Estimates, from a fitted model

Columns: ML-estimated dielectric constant ε_∞; ML-estimated static dielectric constant
LiCl0.7Br0.3: 2.92, 11.9
GeC (germanium carbide): 7.3, 10.1
Ce2F14MgZn2: 2.34, 8.2
MgNb2O9Sn3: 5.4, 36.1
Cu2Zn0.4Mg0.6SnS4: 6.8, 9.9
YbTe0.96Sb0.04: 7.6, 13.1
Fe12Mg2Ni2O22: 5.2, 15.5
KYGe2O6 (C2/c): 3.01, 8.6
As2ClCoF17: 2.00, 3.73
F5N: 1.93, 2.96
Sn0.02Si0.1Se1.63Sb2.92S0.32O1.01: 13.7, 57
BeS0.2Se0.8: 5.5, 7.4
Al0.48Ga0.16In0.13B0.23N: 4.51, 10.6
Li3O: 3.55, 9.6
CuEuSe2: 10.0, 14.7
Ba0.94Sr0.06O: 3.82, 48.2
Br5CdCsSr: 3.02, 7.9
Ca0.75Pb2.25MgNb2O9: 5.2, 66
La8Bi2O15: 4.56, 28.0
La3AlFeS7 (P63): 5.8, 16.1
FS: 2.74, 3.89
CeS2Tl: 6.2, 20.7
RbLaCdTe3: 6.1, 11.8
SbF5 (P63/mmc): 2.03, 4.90
B2Mn2Se5: 7.3, 10.9
O4PbSm2: 4.92, 28.1
Ca2N2Pt: 9.0, 18.0
BiBr9Mg3: 3.79, 8.6
BaF9NbSr: 2.28, 8.5
CrFeInO4: 4.36, 12.2
Ba4O10Ti3 (I4/mmm): 4.90, 81
Nb3O14Sm3Tc: 4.97, 24.3